Rough figures, taken from calculations and perturbed at random

With approximate HSE06, we obtain for an In_Hf substitution paired with a S_O substitution in monoclinic HfO2 in P21/c (remark: a level of In_Hf–S_O may be missing) a binding energy (attraction positive) for In_Hf(-1) + S_O(0) → In_Hf–S_O(-1) of 0.07 eV.
With approximate HSE06, we obtain for the Si_Al-Si_Al pair in 2H-AlN a binding energy when E_F lies at the valence band's top of -1.02 eV.
Calculations on a vanadium dopant on a Si site neighboring a Mg dopant on a Si site in 4H-SiC with approximate HSE06 yield a binding energy of the complex for Mg_Si^× + vanadium_Si^• -> (Mg_Si–vanadium_Si)^• (> 0 is attractive) of 0.92 eV.
With approximate HSE06, we obtain for a Mn_Ga substitution paired with Sc in place of one Ga atom in wurtzite GaN in P63mc an energy gain upon Mn_Ga(+2) + Sc_Ga(0) → Mn_Ga–Sc_Ga(+2) of 0.17 eV.